Surrogate-model predictions for real and hypothetical materials.

When Ti3Zn4Ag intermetallic (space group P4/mmm) is calculated with ML-DFT-r2SCAN, the elastic constant (C11) is 181 GPa.
We ran ML-DFT-r2SCAN on Ag2CuBrF6 (space group P-1) and found that its elastic constant (C11) is 61 GPa.
We ran ML-DFT-r2SCAN on V2MoIn (space group Ama2) and found that its elastic constant (C11) is 257 GPa.
When In2Ge2Te (space group I41/amd) is calculated with ML-r2SCAN+rVV10, the elastic constant (C11) is 79 GPa.
We ran ML-DFT-r2SCAN on Zr3Ni2PtAl3 intermetallic (space group P-62m) and found that its elastic constant (C11) is 239 GPa.
We ran ML-DFT-r2SCAN on Sr4Al6O12Te sodalite and found that its elastic constant (C11) is 130 GPa.
We ran ML-DFT-r2SCAN on MgV2Au2 intermetallic (space group R-3) and found that its elastic constant (C11) is 172 GPa.
When DyCuS2 (dysprosium copper sulfide) (space group Pnma) is calculated with ML-r2SCAN+rVV10 and r2SCAN, the elastic constant (C11) is 124 GPa.
When Th2N3 (thorium nitride) (space group I-43d) is calculated with ML-DFT-r2SCAN, the elastic constant (C11) is 263 GPa.
When NiGa2 intermetallic (space group Cmce) is calculated with ML-DFT-r2SCAN, the elastic constant (C11) is 216 GPa.
When Hf18Zr2Sc4FeIr2 (space group P6_3/mmc) is calculated with ML-DFT-r2SCAN, the elastic constant (C11) is 180 GPa.
When Y3NiMg5 intermetallic (space group P-62m) is calculated with ML-DFT-r2SCAN, the elastic constant (C11) is 67 GPa.